Estimates for ideal, clean interfaces

Task: estimate the estimated r²SCAN+rVV10 result for trigonal TiTe2 (0001) on cubic GaP (111)B (remark: this method failed a lab check: work of separation).
Answer: work of separation 0.5 J/m²

Q: What does estimated r²SCAN+rVV10 give for Pnma Ni3B(010) on Fd-3m YNi2(111)?
A: The work of separation is 4.3 J/m².

Q: What does estimated r²SCAN+rVV10 give for hexagonal Tc (0001) on cubic NaCl (100) (remark: this method failed a lab check: work of separation)?
A: The work of separation is 0.5 J/m².

Q: What does estimated r²SCAN+rVV10 give for cubic Laves phase YPt2 (100) on bct Pa (110)?
A: The work of separation is 4.1 J/m².

Task: estimate the estimated r²SCAN+rVV10 result for orthorhombic AlGaN2 (100) [wurtzite (11-20)] on cubic BN (110).
Answer: work of separation 1.3 J/m²

Task: estimate the estimated r²SCAN+rVV10 result for orthorhombic FeAl3Si2 (001) on cubic CdSe (110) (remark: this method failed a lab check: work of separation).
Answer: work of separation 1.3 J/m²

Task: estimate the estimated r²SCAN+rVV10 result for cubic TaC (100) on hexagonal Re (10-11).
Answer: work of separation 4.1 J/m²

Task: estimate the estimated r²SCAN+rVV10 result for hexagonal Pt2Ge (10-10) on TiAl3-type NbGa3 (101).
Answer: work of separation 3.4 J/m²

Task: estimate the estimated r²SCAN+rVV10 result for cubic CoSi2 (111) on orthorhombic SnWO4 (010) (remark: this method failed a lab check: work of separation).
Answer: work of separation 0.5 J/m²

Q: What does estimated r²SCAN+rVV10 give for R-3c Al2O3(0001) on P63/mmc Na3P(0001)?
A: The work of separation is 2.2 J/m².

Q: What does estimated r²SCAN+rVV10 give for P-3m1 TiSe2(0001) on I4/m Nb4N5(100)?
A: The work of separation is 1.1 J/m².

Q: What does estimated r²SCAN+rVV10 give for Fm-3m Pt(111) on Im-3m K(110)?
A: The work of separation is 1.7 J/m².

Task: estimate the estimated r²SCAN+rVV10 result for face-centered cubic Ni (110) on rhombohedral NiS (11-20).
Answer: work of separation 3 J/m²

Q: What does estimated r²SCAN+rVV10 give for hexagonal Pt2Si3 (0001) on orthorhombic Zr3AlN (001)?
A: The work of separation is 3.3 J/m².

Q: What does estimated r²SCAN+rVV10 give for cubic TaN (100) on tetragonal WSi2 (001)?
A: The work of separation is 3.4 J/m².

Q: What does estimated r²SCAN+rVV10 give for scheelite-type SrMoO4 (001) covered by Li (110) (remark: this method failed a lab check: a work of adhesion's change between two substrates)?
A: The work of separation is 1.2 J/m².

Q: What does estimated r²SCAN+rVV10 give for tetragonal HfH2 (112) on NaCl-type TbTe (100)?
A: The work of separation is 1.3 J/m².

Q: What does estimated r²SCAN+rVV10 give for orthorhombic PdSe2 (001) on orthorhombic OsP2 (101)?
A: The work of separation is 1.3 J/m².

Q: What does estimated r²SCAN+rVV10 give for Fm-3m Yb(100) on R-3c MgCO3(10-14) (remark: this method failed a lab check: work of separation)?
A: The work of separation is 0.7 J/m².

Q: What does estimated r²SCAN+rVV10 give for rhombohedral KLaO2 (0001) on cubic ZnS (111)B?
A: The work of separation is 1 J/m².

Q: What does estimated r²SCAN+rVV10 give for hexagonal close-packed Os (0001) on D03 LaMg3 (111)?
A: The work of separation is 3.3 J/m².

Q: What does estimated r²SCAN+rVV10 give for orthorhombic HfSi (210) on B1 KI (100) (remark: this method failed a lab check: work of separation)?
A: The work of separation is 0.5 J/m².

Q: What does estimated r²SCAN+rVV10 give for fcc Cu (110) on monoclinic NbSe3 (001)?
A: The work of separation is 1.7 J/m².

Q: What does estimated r²SCAN+rVV10 give for Pm-3m Ni3Ge(110) on P4/mbm Hf3Si2(110)?
A: The work of separation is 5.5 J/m².